Q: What does ML-r²SCAN give for RuNi on top of amorphous ZrO2 (remark: a learned potential made the glass)?
A: The unrelaxed work of separation is 2.01 J/m².

Task: estimate the ML-r²SCAN result for crystalline Mo3Sc on top of amorphous Al2O3, with 7 O/nm² at the interface (remark: a learned potential made the glass).
Answer: unrelaxed work of separation 2.66 J/m²

Q: What does ML-r²SCAN give for Nb3Al on top of amorphous Al2O3 (remark: a learned potential made the glass)?
A: The unrelaxed work of separation is 2.00 J/m².

Q: What does ML-r²SCAN give for crystalline PtC on amorphous ZrO2 with 7 O/nm² between them (remark: a learned potential made the glass)?
A: The unrelaxed work of separation is 2.77 J/m².